Surrogate-model predictions

ML-predicted HSE06 run on wurtzite ZnO in P63mc, substitutional P on the Zn site and B substituting for Zn side by side finished: binding energy (Fermi level at the valence band's top) = -0.76 eV
ML-predicted HSE06 run on Si-I, nearest-neighbor pair of an extra, interstitial H atom and an extra, interstitial Co atom finished: complex binding energy, Co_i(+1) + H_i(+1) → Co_i–H_i(+2) = -0.2 eV
ML-HSE06 run on β-Si3N4 in P63/m, C on N's site next to interstitial Li finished: binding energy (positive if they attract) (Fermi level at mid-gap) = 1.08 eV
ML-r2SCAN run on GaSb, Be interstitial in the +2 charge state, zinc-blende finished: kinetic barrier to long-range diffusion = 0.4 eV
estimated r2SCAN run on SnO2 in P42/mnm, Ta interstitial [+2], rutile finished: migration barrier = 1.58 eV
ML-HSE06 run on theta-Al2O3 in C2/m, Ag_Al-Ta_Al complex finished: binding energy, neutral complex from neutral partners = 7.65 eV
ML-r2SCAN run on SiC, vacancy-assisted F on Si sites (with V_Si), q = +1, 3C finished: migration barrier = 5.85 eV
surrogate HSE06 run on α-Ge, Lu replacing a Ge atom next to a S atom occupying a Ge site finished: fixed-charge binding energy (q = +1) = 1.57 eV
estimated HSE06 run on zinc-blende GaAs in F-43m, Lu_Ga-Mn_i complex finished: pair binding energy at total charge 0 = 0.19 eV
ML-predicted r2SCAN meta-GGA run on ZrSiO4 in I41/amd, vanadium migration by the interstitial mechanism, zircon-type, charge 0 finished: migration barrier = 0.8 eV
estimated HSE06 run on wurtzite BeO, W on Be's site next to interstitial Cr finished: pair binding energy at total charge -2 = 2.78 eV
estimated HSE06 run on α-quartz SiO2, nearest-neighbour configuration of substitutional Te on the O site and one N atom in place of a host O atom finished: fixed-charge binding energy for N_O(+1) + Te_O(+1) → N_O–Te_O(+2) = 1.92 eV
estimated HSE06 run on hexagonal La2O3 in P-3m1, substitutional C on the La sublattice next to an extra, interstitial F atom finished: energy released by the reaction C_La(-5) + F_i(-1) → C_La–F_i(-6) = -0.14 eV
estimated HSE06 run on cuprite (Cu2O), C on O's site next to interstitial N finished: energy gain upon C_O(0) + N_i(+1) → C_O–N_i(+1) = 2.52 eV
ML-estimated HSE06 run on β-Ga2O3, Zr on Ga's site next to interstitial Be finished: binding energy (positive if they attract) (between neutral defects) = 0.18 eV
estimated HSE06 run on HfZrO4 in Pc, complex of the Se-on-O substitution and substitutional F on the O site at nearest-neighbour separation, an ordered alloy finished: defect-pair binding energy for F_O(+1) + Se_O(+4) → F_O–Se_O(+5) = -0.36 eV